Surrogate-model predictions

ML-estimated r²SCAN+rVV10 run on fluorite-type DyH2(111)/L12 ScRh3(111) finished: interface separation energy = 2.64 J/m2
ML-estimated r²SCAN+rVV10 run on oP10-CrB4(101)/hcp Er(10-10) finished: interface separation energy = 3.87 J/m2
ML-estimated r²SCAN+rVV10 run on P63/mmc Ti(10-10) on Fm-3m SrSe(100) (remark: this method failed a lab check: work of separation) finished: interface separation energy = 1.58 J/m2
ML-estimated r²SCAN+rVV10 run on L21 Co2FeSi(110)/perovskite YScO3(100) (remark: this method failed a lab check: work of separation) finished: interface separation energy = 2.01 J/m2